These calculated values have been blurred a little, so none is exact

crystal, space group, system, theory, result
wurtzite GaN, P63mc, Cd on the Ga sublattice immediately neighbouring a single C atom replacing N, approximate HSE06, ε(+2/-1) referenced to the valence band edge 0.86 eV
zinc-blende GaP, F-43m, zinc replacing a gallium atom beside oxygen in place of one phosphorus atom, approximate HSE06, stabilization energy of the pair in O_P(+1) + Zn_Ga(-1) → O_P–Zn_Ga(0) 0.9 eV